{"compound": "hexagonal CdMoW4O11", "space_group": "P63/m", "method": "ML-PBEsol+U", "remark": "without LO-TO splitting", "highest Γ-point phonon frequency [cm-1]": 807}
{"compound": "orthorhombic LaInO3 (lanthanum indium oxide)", "space_group": "Pmm2", "method": "ML-r2SCAN", "remark": "without LO-TO splitting", "highest Γ-point phonon frequency [cm-1]": 602}
{"compound": "trigonal Ti4In2CO", "space_group": "P-3m1", "method": "ML-r2SCAN", "remark": "without LO-TO splitting", "highest Γ-point phonon frequency [cm-1]": 614}
{"compound": "trigonal Be18Al3CrO24", "space_group": "P-31m", "method": "ML-r2SCAN+U", "remark": "without LO-TO splitting", "highest Γ-point phonon frequency [cm-1]": 1005}
{"compound": "monoclinic Tl4H8MnMg2O6", "space_group": "C2/c", "method": "ML-r2SCAN+U+rVV10", "remark": "without LO-TO splitting", "highest Γ-point phonon frequency [cm-1]": 3268}
{"compound": "tetragonal Na2HgSnSe4", "space_group": "I-4", "method": "ML-r2SCANh", "remark": "without LO-TO splitting", "highest Γ-point phonon frequency [cm-1]": 247}
{"compound": "orthorhombic CoPtZn6", "space_group": "Fmmm", "method": "ML-r2SCAN", "remark": "without LO-TO splitting", "highest Γ-point phonon frequency [cm-1]": 242}
{"compound": "monoclinic Mg6Bi3Ru2O18", "space_group": "C2", "method": "ML-r2SCAN", "remark": "without LO-TO splitting", "highest Γ-point phonon frequency [cm-1]": 692}
{"compound": "orthorhombic NaLiSe", "space_group": "Pnma", "method": "ML-r2SCAN", "remark": "without LO-TO splitting", "highest Γ-point phonon frequency [cm-1]": 381}
{"compound": "cubic BiAu3Ga4O12", "space_group": "Im-3", "method": "ML-r2SCAN", "remark": "without LO-TO splitting", "highest Γ-point phonon frequency [cm-1]": 679}
{"compound": "manganese(II) metasilicate clinopyroxene", "method": "ML-r2SCAN", "remark": "without LO-TO splitting", "highest Γ-point phonon frequency [cm-1]": 1058}
{"compound": "NbMg2", "space_group": "P63/mmc", "method": "ML-r2SCAN", "remark": "without LO-TO splitting", "highest Γ-point phonon frequency [cm-1]": 370}
{"compound": "monoclinic Sr6Hf3Sn3N2O23", "space_group": "C2/c", "method": "ML-r2SCAN", "remark": "without LO-TO splitting", "highest Γ-point phonon frequency [cm-1]": 1040}
{"compound": "triclinic C22H24Er2O16", "space_group": "P-1", "method": "ML-r2SCAN+rVV10", "remark": "without LO-TO splitting", "highest Γ-point phonon frequency [cm-1]": 3561}
{"compound": "triclinic C13H13NO4", "space_group": "P-1", "method": "ML-r2SCAN+rVV10", "remark": "without LO-TO splitting", "highest Γ-point phonon frequency [cm-1]": 3240}
{"compound": "monoclinic Gd3Fe5O12", "space_group": "P21/m", "method": "ML-r2SCAN", "remark": "without LO-TO splitting", "highest Γ-point phonon frequency [cm-1]": 687}
{"compound": "monoclinic Co(SbF4)2", "space_group": "C2/c", "method": "ML-r2SCAN+U+rVV10", "remark": "without LO-TO splitting", "highest Γ-point phonon frequency [cm-1]": 589}
{"compound": "trigonal FeTi3Sb6", "space_group": "P-31c", "method": "ML-r2SCAN", "remark": "without LO-TO splitting", "highest Γ-point phonon frequency [cm-1]": 257}
{"compound": "Mn2WO4", "space_group": "Imma", "method": "ML-r2SCAN+U", "remark": "without LO-TO splitting", "highest Γ-point phonon frequency [cm-1]": 710}
{"compound": "orthorhombic ordered ZnTe0.5Se0.5", "space_group": "Pna21", "method": "ML-r2SCAN+rVV10", "remark": "without LO-TO splitting", "highest Γ-point phonon frequency [cm-1]": 213}
{"compound": "CaMg5Sb2O2N6", "space_group": "P1", "method": "ML-r2SCAN", "remark": "without LO-TO splitting", "highest Γ-point phonon frequency [cm-1]": 721}
{"compound": "cubic K3TaS4", "space_group": "I-43m", "method": "ML-r2SCAN+rVV10", "remark": "without LO-TO splitting", "highest Γ-point phonon frequency [cm-1]": 431}
{"compound": "tetragonal Bi14RuO24", "space_group": "I-4", "method": "ML-r2SCAN", "remark": "without LO-TO splitting", "highest Γ-point phonon frequency [cm-1]": 698}
{"compound": "YIn3S6", "space_group": "P21/m", "method": "ML-r2SCAN", "remark": "without LO-TO splitting", "highest Γ-point phonon frequency [cm-1]": 341}
{"compound": "C38H30Cl2O2P2Ru", "space_group": "P-1", "method": "ML-r2SCAN+rVV10", "remark": "without LO-TO splitting", "highest Γ-point phonon frequency [cm-1]": 3189}
{"compound": "rhombohedral Ca2Mg14Ta3Pt9", "space_group": "R-3m", "method": "ML-r2SCAN", "remark": "without LO-TO splitting", "highest Γ-point phonon frequency [cm-1]": 337}
{"compound": "rhombohedral CeNdAl2O6", "space_group": "R32", "method": "ML-r2SCAN+U", "remark": "without LO-TO splitting", "highest Γ-point phonon frequency [cm-1]": 761}
{"compound": "tetragonal ordered Rb4Ba0.5Sr0.5I3Br3", "space_group": "I4cm", "method": "ML-r2SCAN+U+rVV10", "remark": "without LO-TO splitting", "highest Γ-point phonon frequency [cm-1]": 144}
{"compound": "orthorhombic GdCoO3", "method": "ML-r2SCAN+U", "remark": "without LO-TO splitting", "highest Γ-point phonon frequency [cm-1]": 657}
{"compound": "orthorhombic BaW2O5(SeO3)2", "space_group": "Cmc21", "method": "ML-r2SCAN", "remark": "without LO-TO splitting", "highest Γ-point phonon frequency [cm-1]": 1005}
{"compound": "La2Ti3CuAs2CO5", "space_group": "R3", "method": "ML-r2SCAN", "remark": "without LO-TO splitting", "highest Γ-point phonon frequency [cm-1]": 768}
{"compound": "tetragonal NaAgH2F4", "space_group": "P4122", "method": "ML-r2SCAN", "remark": "without LO-TO splitting", "highest Γ-point phonon frequency [cm-1]": 2184}